Estimates from a network trained on simulations for materials that may not exist (not calculations)

When PbBi3Te6 (R-3m, No. 166) is calculated with ML-r²SCAN+rVV10, the shear modulus is 11 GPa.